Properties predicted by machine learning for materials that may not exist.

PbSn0.5Ti0.5O3/SrZr0.75Sn0.25O3 heterojunction on SrSnO3(001) by an ML model of a dielectric-dependent hybrid + SOC (remark: this method failed a lab check) => electron barrier from the first layer into the second 1.9 eV